ScMn3Pt12 [P4/mmm] / ML-r²SCAN / cohesive energy (E$_{coh}$): 5.8 eV/atom
Ca4SnBi4 [P-43n] / ML-r²SCAN / cohesive energy (E$_{coh}$): 3.1 eV/atom
Mg$_{3}$NiPt$_{12}$ [P4/mmm] / ML-r²SCAN / cohesive energy (E$_{coh}$): 5.3 eV/atom
AlPdSn$_{2}$Sr [P4/nmm] / ML-r²SCAN / cohesive energy (E$_{coh}$): 3.8 eV/atom
B$_{3}$Ga$_{3}$S$_{20}$Tl$_{6}$ [Fmmm] / ML-r²SCAN / cohesive energy (E$_{coh}$): 3.5 eV/atom
TcNi5 [P-62m] / ML-r²SCAN / cohesive energy (E$_{coh}$): 4.8 eV/atom
Hf$_{2}$MgSb$_{4}$ [P$\bar{4}$m2] / ML-r²SCAN+rVV10 / cohesive energy (E$_{coh}$): 4.2 eV/atom
As$_{2}$CrSiW [I$\bar{4}$2m] / ML-r²SCAN / cohesive energy (E$_{coh}$): 4.4 eV/atom
MnCu3B (manganese copper boride) [P-3m1, trigonal] / ML-r²SCAN / cohesive energy (E$_{coh}$): 4.2 eV/atom
AgAlBaO$_{3}$ [Cm] / ML-r²SCAN / cohesive energy (E$_{coh}$): 5.2 eV/atom
CoGeSn$_{4}$ [P4/mmm] / ML-r²SCAN / cohesive energy (E$_{coh}$): 3.5 eV/atom
AgAl2SbO6 [P63/mcm] / ML-r²SCAN+rVV10 / cohesive energy (E$_{coh}$): 5.3 eV/atom
P$_{2}$S$_{8}$Y$_{3}$ [R$\bar{3}$m] / ML-r²SCAN+rVV10 / cohesive energy (E$_{coh}$): 4.8 eV/atom
Ag$_{3}$Fe$_{6}$Os$_{3}$Sc$_{18}$Ti$_{4}$ [I$\bar{4}$m2] / ML-r²SCAN / cohesive energy (E$_{coh}$): 4.7 eV/atom
C24H12F8Br2N6O2 [P-1] / ML-r²SCAN+rVV10 / cohesive energy (E$_{coh}$): 5.1 eV/atom
CrLa$_{2}$Rh$_{3}$Si$_{4}$ [P$\bar{4}$m2] / ML-r²SCAN / cohesive energy (E$_{coh}$): 5.6 eV/atom
CuGa$_{7}$TaW$_{2}$ [Immm] / ML-r²SCAN / cohesive energy (E$_{coh}$): 4.4 eV/atom
Br$_{3}$CrNi$_{12}$ [P4/mmm] / ML-r²SCAN / cohesive energy (E$_{coh}$): 4.0 eV/atom
BiN$_{3}$Pd$_{5}$ [Cm] / ML-r²SCAN / cohesive energy (E$_{coh}$): 4.1 eV/atom
Ge$_{2}$PbRb$_{2}$S$_{6}$ [C2/c] / ML-r²SCAN+rVV10 / cohesive energy (E$_{coh}$): 3.7 eV/atom
Au$_{5}$Cu$_{7}$Sc$_{6}$Zn [C222] / ML-r²SCAN / cohesive energy (E$_{coh}$): 4.2 eV/atom
Na2Sr3Al4SO13 [P21] / ML-r²SCAN+rVV10 / cohesive energy (E$_{coh}$): 5.7 eV/atom
Al$_{3}$Co$_{4}$Pd$_{3}$Pt$_{3}$Ta$_{3}$ [P$\bar{1}$] / ML-r²SCAN / cohesive energy (E$_{coh}$): 5.7 eV/atom
Ca$_{4}$Ce$_{2}$Mg [P$\bar{4}$m2] / ML-r²SCAN+rVV10 / cohesive energy (E$_{coh}$): 2.6 eV/atom